| Formula | Symmetry | Case | Method | Remark | Result |
|---|---|---|---|---|---|
| amorphous N60Mg40 oxynitride with 38% N | - | - | ML-r2SCAN with HSE06's shift | a learned potential made the glass; this method failed a lab check | predicted Tauc gap 4.29 eV |
| Ni2MnGe2O8(100) slab | C2/m | - | ML-r2SCAN+U | - | ionization energy 6.28 eV |
| Sn3MoO8 | Immm | interstitial H | an ML model of the study of a defect (r2SCAN, against HSE06's band edges) | further charges may be stable | defect's formation energy in mid-gap, under the growth that favours it 0.47 eV |
| RbAgGa2I8 | P-3 | - | ML-r2SCAN+rVV10 | - | mean electron mass 0.59 m_e |
| tetragonal CuAl2 (110) on orthorhombic Ni2Si (100) | - | - | ML-r2SCAN+rVV10 | this method failed a lab check | work of separation 3.76 J/m² |
| amorphous Ta88B9Ti3 oxide | - | - | ML-r²SCAN | a learned potential made the glass | static dielectric constant 18.0 |
| Cs2NaErCl6 | Fm-3m | Se substitutional on Cl (Se_Cl) | ML-r2SCAN+rVV10 with HSE06 band edges | further charges may be stable; 4f levels left out | transition level above valence band (0/-1) 2.97 eV |
| non-crystalline Ga0.32B0.11Se0.57 | - | - | ML-r2SCAN+rVV10 | a learned potential made the glass | density 4.53 g/cm³ |
| interface between Bi (0001) and RuO2 (110) | - | - | ML-r2SCAN+rVV10 | this method failed a lab check | work of separation 1.13 J/m² |
| SrSnO3/K0.5Ag0.5SbO3 on La0.5Bi0.5ScO3(001) | - | - | an ML model of a dielectric-dependent hybrid+SOC | this method failed a lab check | hole barrier from the first layer into the second -1.06 eV |
| BaLaSn(103) slab | I4/mmm | - | ML-r²SCAN | - | work function 2.60 eV |
| Al5ZnSi3SnAs7(010) slab | P-1 | - | ML-r²SCAN | - | ionization energy 5.09 eV |